Properties predicted by machine learning for materials that may not exist (not simulated directly)

compound	space group	method	formation enthalpy [eV atom⁻¹]
CsBaBiTeO6	F-43m	ML-r²SCAN	-1.79
CaNdON	R3m	ML-r²SCAN	-2.33